# A fitted model's guesses

ML-r2SCAN+rVV10 predicts that Cl16 Cr2 Na3 Np2 V1 in P1 has a hole effective mass of 25.6 m0.

ML-r2SCAN meta-GGA predicts that amorphous Sb65La27Al8 oxide (remark: a learned potential made the glass) has a formation energy E_f of -2.35 eV per atom.

ML-r2SCAN meta-GGA predicts that a neutral Rh vacancy in SrRhCd2 in Cmcm (Rh-rich) has a defect formation energy of 0.82 eV.

ML-r2SCAN+rVV10 with HSE06 band edges gives cubic indium oxide (110) grown on rhombohedral yttrium oxyfluoride (01-12) a valence band lineup (In2O3 measured from YOF) of 0.33 eV.

ML-r2SCAN meta-GGA gives Ni47W14B39 metallic glass (remark: a learned potential made the glass) a mass per unit volume of 10.11 g/cc.

ML-r2SCAN meta-GGA predicts that Mg3SnHf12C4N12 in Im-3m has a bulk modulus B_0 of 235 GPa.

ML-G0W0 with spin-orbit coupling predicts that As1 Ba2 La1 O8 Zr3 in P4/nmm has an estimated band gap E_g of 2.08 eV.

ML-r2SCAN+U gives the Ba2 O18 Ra1 V6 (001) surface in C2/m (from the bulk band edges) an ionization potential (IP) of 6.86 eV.